At the ML-DFT (r2SCAN) level, TaCo$_3$B$_2$(0001) (R-3m) shows a work function of 4.66 eV.
According to an ML model of the study of adsorption in HSE06 (starting from r2SCAN's structures), Pt$_2$Be$_2$Al(112) (I4/mmm) has an adsorption energy of CO by HSE06 of -1.06 eV.
At the ML-r2SCAN+rVV10, from the Fermi surface level, Hf3Mn3ZnSe6N7 (Cmcm) shows a mean plasma frequency of 1.64 eV.
According to ML-r2SCAN+rVV10 with HSE06 band edges, hexagonal NbN(10-12)/defect chalcopyrite ZnIn$_2$Se$_4$(001), coincidence cell 4 (remark: this method failed a lab check) has an electron barrier of 0.47 eV.
According to ML-DFT (r2SCAN), Zr$_5$N$_6$(0001) (R-3m) has a surface energy of 0.49 J/m².
At the ML-r2SCAN+rVV10 level, amorphous C93P7 oxide (remark: a learned potential made the glass) shows a Young's modulus of 38.3 GPa.
At the ML-r2SCAN+rVV10 level, C10H11F2NO2 (Pc) shows a formation energy of -0.38 eV per atom.
At the ML-r2SCAN+rVV10 with HSE06 band edges level, the Mo(110)/Si-ended La$_2$SiO$_5$(010) (X1 oxyorthosilicate structure) interface shows an electron barrier of 1.86 eV.
At the ML-r2SCAN+rVV10 with HSE06 band edges level, the rhombohedral RbTbS$_2$(10-14)/hexagonal CaTa$_4$O$_{11}$(10-12) heterointerface (remark: 4f levels left out) shows a valence offset (film less substrate) of 1.97 eV.
At the ML-HSE06 with spin–orbit coupling level, the junction between MgS and InAs, (001) orientation, at the in-plane lattice constant of GaSb (remark: this method failed a lab check) shows a hole barrier from the first layer into the second of -1.96 eV.
According to ML-r2SCAN and r2SCAN+rVV10, BaSrCdAs$_2$ (Cmc2$_1$) has a static dielectric constant of 16.9.
At the ML-r2SCAN, quasi-harmonic to first order level, Zn2Ti4N3 (Pc) shows a mean linear thermal expansion at 300 K by r2SCAN of 8.7 10⁻⁶/K.
At the ML model of the study of adsorption in HSE06 (starting from r2SCAN's structures) level, TiTaSbO$_6$(001) (P-1) shows an adsorption energy of CO by HSE06 of -0.07 eV.
At the ML-DFT (r2SCAN) level, Ti$_2$CoPd$_2$ (I4$_1$/amd) shows an estimated band gap of 0.00 eV.
At the ML-DFT (r2SCAN) level, Y$_4$HfFeCr$_2$O$_{12}$ (P4$_2$/mmc) shows a shear modulus of 82 GPa.
According to ML-DFT (r2SCAN), amorphous Si$_{0.73}$Sr$_{0.15}$B$_{0.07}$Nb$_{0.05}$O$_{1.84}$ (remark: a learned potential made the glass) has a static dielectric constant of 5.72.
At the ML-DFT (r2SCAN) level, Hf$_2$NbPt (P4/mmm) shows a resistivity at 300 K of 23.4 μΩ cm.
According to ML-DFT (r2SCAN), RbF·H$_2$O (Pnma) has a bulk modulus of 22.3 GPa.
According to ML-r2SCAN+rVV10, La4YAs5 (I4/m) has a bulk modulus of 73 GPa.
According to ML-DFT (r2SCAN), RbGaH$_2$SbO$_4$F$_3$ (C2/c) (remark: without LO-TO splitting) has a highest zone-center phonon frequency of 3534 cm⁻¹.
According to ML-DFT (r2SCAN), PdN$_2$Se (Cmcm) has a resistivity at 300 K of 39.7 μΩ cm.
According to ML-DFT (r2SCAN), a dilute solid solution of platinum in indium (P6$_3$/mmc) has a heat of solution from its element of -0.52 eV.
At the ML-r2SCAN, without spin-orbit coupling, over all directions level, sodium aluminate (R-3m) shows a mean electron effective mass of 0.41 electron masses.
According to ML-DFT (r2SCAN), Ca$_2$Ru$_2$Ge$_2$C (C2/m) has a bulk modulus of 90 GPa.
According to ML-DFT (r2SCAN), KNaTiF$_6$(010) (P2$_1$/c) has a surface energy of 0.28 J/m².
At the ML-DFT (r2SCAN) level, barium pentatitanate (P2$_1$/c) shows a static dielectric constant of 49.6.
According to ML-DFT (LDA), WCo$_3$(213) (I4/mmm) has a work function of 4.94 eV.
According to ML-DFT (r2SCAN), the SmCo2P2(10-1) surface (P2_1/m, #11) has an adsorption energy of Cl by r2SCAN of -2.09 eV.
According to ML-r2SCAN+rVV10, amorphous Ta$_{0.55}$Ti$_{0.33}$Bi$_{0.12}$O$_{2.21}$ (remark: a learned potential made the glass) has a formation energy of -2.96 eV/atom.
At the ML-r2SCAN+rVV10 with HSE06 band edges level, the Fe(110)/LaScO$_3$(100) (orthorhombic perovskite structure) interface shows an electron barrier of 1.88 eV.
According to ML-r2SCAN with HSE06 band edges, CaBi2 on Si(001), with segregated B (remark: this method failed a lab check) has an electron barrier of 0.47 eV.
At the ML-r2SCAN+rVV10 level, the cubic LuRh$_2$(110)/cubic CdTe(110) interface (remark: this method failed a lab check) shows a work of separation of 1.89 J/m².